Predictions of a model fitted to DFT for materials that may not exist:

ML-r2SCAN meta-GGA gives a neutral Ga vacancy (V_Ga) in SrAg₂Ga₆ [Immm] (at the Ga-rich extreme) an energy of formation of 0.70 eV.

ML-r2SCAN+rVV10 predicts that a neutral Er vacancy in Er5Sc2Te2 [Cmce] (Er-rich) has an energy of formation of 1.42 eV.

ML-r2SCAN meta-GGA gives a neutral Ag vacancy (V_Ag) in Co₂AgPd₆Au₃ [P3] (at the Ag-rich extreme) an energy of formation of 0.89 eV.

ML-r2SCAN meta-GGA predicts that a neutral vanadium vacancy (Vac_V) in VSiSb [P4/nmm] (at the V-rich extreme) has an energy of formation of 2.58 eV.

ML-r2SCAN meta-GGA gives a neutral Mo vacancy (V_Mo) in MoGe₂ [C2/m] (at the Mo-rich extreme) an energy of formation of 1.88 eV.

ML-r2SCAN meta-GGA predicts that a neutral Ti vacancy (V_Ti) in Ti₅Ga₄ [Pnma] (at the Ti-rich extreme) has an energy of formation of 1.84 eV.

ML-r2SCAN meta-GGA predicts that a neutral Nb vacancy (V_Nb) in Li₂Ta₃NbAg₂Se₁₂ [P4/nmm] (at the Nb-rich extreme) has an energy of formation of 4.67 eV.

ML-r2SCAN meta-GGA gives a neutral Al vacancy (V_Al) in AlCa₃ [Pm3̄m] (at the Al-rich extreme) an energy of formation of 1.44 eV.

ML-r2SCAN meta-GGA gives a neutral Co vacancy in ScCo5 [P6/mmm] (Co-rich) an energy of formation of 1.36 eV.

ML-r2SCAN meta-GGA predicts that a neutral Pt vacancy (V_Pt) in RbPtGe [Pnma] (at the Pt-rich extreme) has an energy of formation of 1.46 eV.

ML-r2SCAN meta-GGA predicts that a neutral W vacancy (V_W) in WMo₂Ru₅ [Amm2] (at the W-rich extreme) has an energy of formation of 3.00 eV.

ML-r2SCAN+rVV10 predicts that a neutral Ru vacancy (V_Ru) in Ca₂Y₃Sn₃Pd₁₆Ru [Pmmm] (at the Ru-rich extreme) has an energy of formation of 0.27 eV.

ML-r2SCAN meta-GGA predicts that a neutral C vacancy (V_C) in TbNiC₂ [Amm2] (at the C-rich extreme) has an energy of formation of 1.72 eV.

ML-r2SCAN meta-GGA predicts that a neutral La vacancy (V_La) in La₃Y₇ [C2/m] (at the La-rich extreme) has an energy of formation of 1.64 eV.

ML-r2SCAN meta-GGA gives a neutral N vacancy (V_N) in GaTiN₂ [P4/mmm] (at the N-rich extreme) an energy of formation of 1.08 eV.

ML-r2SCAN meta-GGA gives a neutral As vacancy in NbNiAs [Pnma] (As-rich) an energy of formation of 3.02 eV.

ML-r2SCAN meta-GGA gives a neutral La vacancy (V_La) in LaMgPt [P6̄2m] (at the La-rich extreme) an energy of formation of 2.72 eV.

ML-r2SCAN meta-GGA gives a neutral Ti vacancy (V_Ti) in TiAg₈Se₂S₄ [Pna2₁] (at the Ti-rich extreme) an energy of formation of 5.49 eV.

ML-r2SCAN meta-GGA gives a neutral O vacancy (V_O) in CdHf(BO₃)₂ [R3̄] (at the O-rich extreme) an energy of formation of 6.26 eV.

ML-r2SCAN meta-GGA gives a neutral O vacancy (V_O) in Mg₃In₄ScTi₈O₂₄ [R3] (at the O-rich extreme) an energy of formation of 4.72 eV.

ML-r2SCAN meta-GGA gives a neutral C vacancy (V_C) in Hf₃GeC₂ [P6₃/mmc] (at the C-rich extreme) an energy of formation of 3.09 eV.

ML-r2SCAN meta-GGA predicts that a neutral Co vacancy in Zr3FeCo8 [R3m] (Co-rich) has an energy of formation of 1.73 eV.

ML-r2SCAN+rVV10 predicts that a neutral Te vacancy (V_Te) in Be₃Bi₂Te₆ [R3] (at the Te-rich extreme) has an energy of formation of 1.94 eV.

ML-r2SCAN+rVV10 gives a neutral Se vacancy (V_Se) in Tl₂CdGeSe₄ [Pmn2₁] (at the Se-rich extreme) an energy of formation of 1.57 eV.